- a-Nb0.6Si0.4Te2.3/GaN: ML-r2SCAN with hybrid band edges (remark: a learned potential made the glass; this method failed a lab check) electron injection barrier 0.93 eV
- a-Al0.7Y0.3O1.5/4H-SiC: ML-r2SCAN with hybrid band edges (remark: a learned potential made the glass; this method failed a lab check) electron injection barrier 0.84 eV